Estimates for ideal, clean interfaces

Q: What does surrogate r2SCAN+rVV10 give for Hf5Ge3(10-10) [P63/mcm] grown on Ir2Si(100) [Pnma]?
A: The work of separation is 5.7 J/m².

Q: What does surrogate r2SCAN+rVV10 give for Ag(111) [Fm-3m] grown on CaCrO4(110) [I41/amd] (remark: this method failed a lab check: work of separation)?
A: The work of separation is 0.6 J/m².

Q: What does surrogate r2SCAN+rVV10 give for PdTe2(0001) [P-3m1] grown on Mo2N(001) [I41/amd]?
A: The work of separation is 1.9 J/m².

Q: What does surrogate r2SCAN+rVV10 give for DyH2(111) [Fm-3m] grown on AgBr(110) [Fm-3m] (remark: this method failed a lab check: work of separation)?
A: The work of separation is 1.3 J/m².

Task: estimate the surrogate r2SCAN+rVV10 result for Nb2GaC(0001) [P63/mmc] grown on RbNdS2(10-14) [R-3m] (remark: this method failed a lab check: work of separation).
Answer: work of separation 1.4 J/m²

Q: What does surrogate r2SCAN+rVV10 give for NbSi2(10-10) [P6222] grown on Nb2GaC(0001) [P63/mmc]?
A: The work of separation is 4.3 J/m².

Q: What does surrogate r2SCAN+rVV10 give for Fm-3m KCl(100) on Pnnm RuAs2(101)?
A: The work of separation is 0.4 J/m².

Q: What does surrogate r2SCAN+rVV10 give for KTaO3(110) [Pm-3m] grown on C(110) [Fd-3m]?
A: The work of separation is 1.3 J/m².

Task: estimate the surrogate r2SCAN+rVV10 result for BaSnO3(110) [Pm-3m] grown on Y2Ti2O7(110) [Fd-3m].
Answer: work of separation 1.2 J/m²

Task: estimate the surrogate r2SCAN+rVV10 result for Pd(111) [Fm-3m] grown on ThTe(110) [Pm-3m].
Answer: work of separation 3.7 J/m²

Q: What does surrogate r2SCAN+rVV10 give for Fe4N(111) [Pm-3m] grown on Li(110) [Im-3m]?
A: The work of separation is 2.3 J/m².

Q: What does surrogate r2SCAN+rVV10 give for P63/mmc PdTe(0001) on P4/mmm MnAl(201)?
A: The work of separation is 2.6 J/m².

Task: estimate the surrogate r2SCAN+rVV10 result for AuZn(110) [Pm-3m] grown on Li(100) [Im-3m].
Answer: work of separation 2.3 J/m²

Q: What does surrogate r2SCAN+rVV10 give for Fm-3m HgPo(110) on P63/mmc Cr2AlC(10-10)?
A: The work of separation is 1.2 J/m².

Q: What does surrogate r2SCAN+rVV10 give for W5Si3(110) [I4/mcm] grown on HfH2(112) [I4/mmm]?
A: The work of separation is 3.3 J/m².

Task: estimate the surrogate r2SCAN+rVV10 result for Ca3SnO(110) [Pm-3m] grown on AlGaN2(010) [Pmc21] [wurtzite (10-10)].
Answer: work of separation 1.5 J/m²

Q: What does surrogate r2SCAN+rVV10 give for Co(0001) on top of rock salt-structured KBr(110) (remark: this method failed a lab check: a work of adhesion's change between two substrates)?
A: The work of separation is 0.5 J/m².

Task: estimate the surrogate r2SCAN+rVV10 result for ZrMo2(110) [Fd-3m] grown on CoSi(110) [P213].
Answer: work of separation 4.6 J/m²

Task: estimate the surrogate r2SCAN+rVV10 result for Sc(0001) on top of fluorite-structured CeO2(110) (remark: this method failed a lab check: a work of adhesion's change between two substrates).
Answer: work of separation 4 J/m²

Q: What does surrogate r2SCAN+rVV10 give for I4/mmm NbGa3(001) on P4/mmm TiAl(110)?
A: The work of separation is 3 J/m².

Q: What does surrogate r2SCAN+rVV10 give for Nb(110) on top of orthorhombic perovskite-structured LaInO3(001) (remark: this method failed a lab check: a work of adhesion's change between two substrates)?
A: The work of separation is 3.6 J/m².

Q: What does surrogate r2SCAN+rVV10 give for Sr(001) on top of V-ended aluminium diboride-structured VB2(0001) (remark: this method has passed no lab check, and failed one on pairs that react)?
A: The work of separation is 1.6 J/m².

Q: What does surrogate r2SCAN+rVV10 give for TaN(10-10) [P-6m2] grown on Nb(111) [Im-3m]?
A: The work of separation is 3.2 J/m².

Task: estimate the surrogate r2SCAN+rVV10 result for As2O5(110) [P212121] grown on Si2N2O(010) [Cmc21].
Answer: work of separation 2 J/m²

Q: What does surrogate r2SCAN+rVV10 give for Pb3O4(110) [Pbam] grown on YVO4(100) [I41/amd]?
A: The work of separation is 0.6 J/m².

Q: What does surrogate r2SCAN+rVV10 give for Pnma Fe3C(010) on Pm-3m LuPd(100)?
A: The work of separation is 3.3 J/m².

Task: estimate the surrogate r2SCAN+rVV10 result for YRh2(100) [Fd-3m] grown on KPrO2(10-14) [R-3m] (remark: this method failed a lab check: work of separation).
Answer: work of separation 1.3 J/m²

Task: estimate the surrogate r2SCAN+rVV10 result for PtGe2(101) [Pnnm] grown on CuAlS2(110) [I-42d] (remark: this method failed a lab check: work of separation).
Answer: work of separation 0.9 J/m²

Task: estimate the surrogate r2SCAN+rVV10 result for TiAl(101) on top of Zr-ended orthorhombic perovskite-structured SrZrO3(010) (remark: this method failed a lab check: a work of adhesion's change between two substrates).
Answer: work of separation 1.6 J/m²

Task: estimate the surrogate r2SCAN+rVV10 result for Al(100) [Fm-3m] grown on RhSi(100) [P213].
Answer: work of separation 2.5 J/m²

Q: What does surrogate r2SCAN+rVV10 give for InGaP2(112) [P-4m2] [zincblende (110)] grown on PbTiO3(110) [Pm-3m]?
A: The work of separation is 1.4 J/m².

Q: What does surrogate r2SCAN+rVV10 give for HfIr3(111) [Pm-3m] grown on CoGe(100) [C2/m]?
A: The work of separation is 4 J/m².